{"compound": "ZrAg on AlGaN2(000-1)", "method": "ML-r²SCAN", "interface energy [J/m²]": 0.34}
{"compound": "LuMg(110) [Pm-3m]/Cu(110) [Fm-3m] interface, fit 3", "method": "ML-r²SCAN+rVV10", "remark": "this method failed a lab check", "work of separation [J/m²]": 3.05}
{"compound": "non-crystalline Se-Sb-As (44 at.% Sb and 6 at.% As, balance Se)", "method": "ML-r²SCAN with HSE06's shift", "remark": "a learned potential made the glass; this method failed a lab check", "predicted Tauc gap [eV]": 1.00}
{"compound": "GaZn2AgO4", "space_group": "I-4, No. 82", "system": "temperature: 300", "method": "ML-r²SCAN+rVV10", "mean lattice thermal conductivity with one isotope of each element at 300 K by the Boltzmann equation in r2SCAN [W/(m K)]": 2.93}
{"compound": "Ta(110) on a Pb-terminated tetragonal perovskite-type PbTiO3(100) substrate", "method": "ML-r²SCAN+rVV10", "remark": "this method failed a lab check", "work of separation [J/m²]": 1.48}
{"compound": "erbium oxyfluoride", "space_group": "R-3m, No. 166", "method": "ML-HSE", "remark": "4f levels left out", "predicted band gap [eV]": 6.90}
{"compound": "amorphous SiO2/HfO2 with an oxide layer of 75% Cs and 25% Ce", "method": "ML-r²SCAN", "remark": "a learned potential made the glass; this method failed a lab check; the HfO2 is largely crystalline", "threshold shift [V]": -1.641}
{"compound": "SnAgLa3Se7", "space_group": "P6_3, No. 173", "method": "ML-r²SCAN+rVV10", "predicted band gap [eV]": 1.78}
{"compound": "Ir3Ta", "space_group": "Pm-3m, No. 221", "system": "Ir–Ta exchange defect, charge: 0", "method": "ML-r²SCAN", "energy to exchange two nearby atoms [eV]": 4.13}
{"compound": "c-BN(001) contacted by V3Si", "method": "ML-r²SCAN", "interface energy [J/m²]": 3.42}
{"compound": "Ag(111) on a rutile-type SnO2(101) substrate", "method": "ML-r²SCAN+rVV10", "remark": "this method failed a lab check", "work of separation [J/m²]": 1.28}
{"compound": "Nb8Ta2AcBa2K2O19", "space_group": "P4/mmm, No. 123", "method": "ML-r²SCAN", "formation energy [eV per atom]": -2.83}